Estimates for ideal, clean interfaces

## film of I4/mcm Hf₂Ge(101) on P6₃/mmc Tl(101̄1)
ML-r2SCAN+rVV10 results
work of separation: 1.6 J m⁻²

## film of Pa3̄ PdAs₂(100) on Pm3̄m RbMnF₃(100)
ML-r2SCAN+rVV10 results
remark: this method failed a lab check: work of separation
work of separation: 0.6 J m⁻²

## film of R3̄m Bi₃Se₄(0001) on P6₃/mmc Ti₂GaN(0001)
ML-r2SCAN+rVV10 results
work of separation: 3.5 J m⁻²

## film of Pm3̄m TmMg(110) on Pm3̄m ScAl₃(100)
ML-r2SCAN+rVV10 results
work of separation: 2.4 J m⁻²

## P42/mnm V8N(110) on P6/mmm TaB2(10-12)
ML-r2SCAN+rVV10 results
work of separation: 6.2 J m⁻²

## film of I4/mmm Mn₂Au(001) on P6₃/mmc Ru(0001)
ML-r2SCAN+rVV10 results
work of separation: 4 J m⁻²

## film of P6₃/mmc Pt₂B(101̄0) on P3̄m1 Ba₅Nb₄O₁₅(0001)
ML-r2SCAN+rVV10 results
remark: this method failed a lab check: work of separation
work of separation: 1.2 J m⁻²

## film of Fm3̄m Pt(111) on Cmc2₁ BaZnF₄(110)
ML-r2SCAN+rVV10 results
remark: this method failed a lab check: work of separation
work of separation: 0.6 J m⁻²

## film of Fm3̄m Th(111) on R3̄m PdCoO₂(0001)
ML-r2SCAN+rVV10 results
work of separation: 5.6 J m⁻²

## film of Fm3̄m Ni(110) on R3̄ Mo₃Te₄(101̄1)
ML-r2SCAN+rVV10 results
work of separation: 1.9 J m⁻²

## film of Fm3̄m LaMg₃(110) on P3̄1m Ta₂N(101̄0)
ML-r2SCAN+rVV10 results
work of separation: 2.9 J m⁻²

## film of P6₃/mmc MnAs(101̄0) on Pm3̄m SrTl(110)
ML-r2SCAN+rVV10 results
work of separation: 1.3 J m⁻²

## film of Pm3̄m TmAu(111) on Pmc2₁ ScAlN₂(100) [wurtzite (11-20)]
ML-r2SCAN+rVV10 results
remark: this method failed a lab check: work of separation
work of separation: 2 J m⁻²

## film of Fm3̄m ZrN(100) on R3̄m SmSI(0001)
ML-r2SCAN+rVV10 results
remark: this method failed a lab check: work of separation
work of separation: 0.6 J m⁻²

## I4/mmm Gd2BiO2(001) on P6/mmm TiB2(10-11)
ML-r2SCAN+rVV10 results
work of separation: 2.6 J m⁻²

## film of P6₃/mmc Cr₂AlC(101̄0) on P6₃/mmc AuSn(101̄0)
ML-r2SCAN+rVV10 results
work of separation: 1.4 J m⁻²